Machine-learning estimates, not calculations

Within ML-estimated r2SCAN+rVV10, Fm-3m Ir(100) on I4/mmm NbGa3(101) is found to have a work per unit area to separate the interface into two free surfaces of 4.7 J/m².

Ti2O (10-10) (P-3m1) covered by PtAl (100) (P2_13) was studied in ML-estimated r2SCAN+rVV10, where its work per unit area to separate the interface into two free surfaces equals 3.91 J/m².

Within ML-estimated r2SCAN+rVV10, Pm-3m Ba3SnO(100) on C2/c Cu6Sn5(001) is found to have a work per unit area to separate the interface into two free surfaces of 1.78 J/m².

Cmcm SrSn(111) on I-42d CuInS2(110) was studied in ML-estimated r2SCAN+rVV10 (remark: this method failed a lab check: work of separation), where its work per unit area to separate the interface into two free surfaces equals 1.28 J/m².